Surrogate-model predictions for known or invented materials:

Calculations on amorphous Zr75Sc25 oxide with ML-r2SCAN+rVV10 (remark: a learned potential made the glass) yield a mass density of 5.2 g/cm^3.

Calculations on melt-quenched amorphous Si15.2Al13.5B9Ca3.3O41.9N17.1 with ML-r2SCAN+rVV10 (remark: a learned potential made the glass) yield a mass density of 2.7 g/cm^3.